| crystal | theory | remark | n-SBH [eV] |
|---|---|---|---|
| Gd3Si5 on AlN(000-1) | ML-r2SCAN with HSE06 band edges | this method failed a lab check; 4f levels left out | 2.46 |
| La$_5$Si$_3$/6H-SiC(0001) | ML-r2SCAN with HSE06 band edges | this method failed a lab check | 0.83 |
| platinum ditelluride/SiGe(001) | ML-r2SCAN with HSE06 band edges | this method failed a lab check | 0.66 |
| Nb$_3$Os/AlGaN$_2$(10-10) | ML-r2SCAN with HSE06 band edges | this method failed a lab check | 1.66 |
| Ni$_3$Ge/6H-SiC(000-1) | ML-r2SCAN with HSE06 band edges | this method failed a lab check | 0.94 |
| TiNi$_2$Ga/AlGaN$_2$(10-10) | ML-r2SCAN with HSE06 band edges | this method failed a lab check | 1.61 |
| Zr$_3$Cu$_4$Si$_2$/SiGe(110) | ML-r2SCAN with HSE06 band edges | this method failed a lab check | 0.50 |
| MgPd/Ga$_2$AsSb(110) | ML-r2SCAN with HSE06 band edges | this method failed a lab check | 0.10 |
| Nb3Ga2 on GaSb(110) | ML-r2SCAN with HSE06 band edges | this method failed a lab check | 0.31 |
| titanium digermanide/3C-SiC(001) | ML-r2SCAN with HSE06 band edges | this method failed a lab check | 0.33 |
| Y$_5$Si$_3$/indium phosphide (110) | ML-r2SCAN with HSE06 band edges | this method failed a lab check | 0.19 |
| Nb$_3$Ga$_2$/silicon(110), with segregated Sc | ML-r2SCAN with HSE06 band edges | this method failed a lab check | 0.28 |